Approximate values from a learned model (not simulated directly):

- Ga7FeO12 (R-3), (0001) slab: ML-r²SCAN ionization energy 6.19 eV
- I4/mmm Ba2ZrS4(001) on Fm-3m NiO(100): ML-r2SCAN+rVV10 with HSE06 band edges VBO (Ba2ZrS4 − NiO) 0.22 eV